Estimates, from a fitted model

# ML-estimated volume per atom [Å³]; ML-estimated total thermal conductivity [W/mK]; ML-estimated elastic modulus [GPa]; ML-estimated bulk modulus B [gigapascals]
Ag3W = 16.55 25.9 140 150
K2Cu2Sb2S10Pb3 = 24.9 0.59 37 30
Al3Ga5 = 18.00 77 76 67
Ba2Al2GeH2O8 = 13.39 1.86 100 75
Pt2MnSn = 16.36 29.9 100 160
Cs2Ag12Te9Mo3S16 = 26.4 0.342 27 24
VAgSe2 = 19.44 0.77 66 69
Cs2Bi7SbTe10Se3 = 35.0 0.450 40 30
CaFeO(BO3) = 11.04 6.3 130 120
Ca2Cr2Se3O15 = 13.09 2.31 80 57
Ce10ErAl6In5Co = 26.5 0.93 76 58
CeRhO3 = 12.17 5.8 170 180
Cr3S3O10 = 12.33 4.47 90 57
Rb3ScS3 = 31.8 1.09 26 23
MgSbS2Br = 23.7 1.07 46 33
Te2PbC10Br2O10 = 18.35 1.86 19 15
Rb3InMo4Se15 = 29.6 0.93 22 16
Ba2SiSe3F2 = 24.8 1.34 52 39
Ba10Mg2Sb9 = 38.5 0.79 45 31
Ce2ClCO3 = 16.60 2.33 100 79
CaSm2Ni0.8Zn0.2Se5 = 23.3 0.83 75 62
H2IrO3 = 8.63 6.3 120 110
CsErHgS3 = 27.4 0.75 47 34
CuSi3As2Se2 = 22.0 4.28 73 56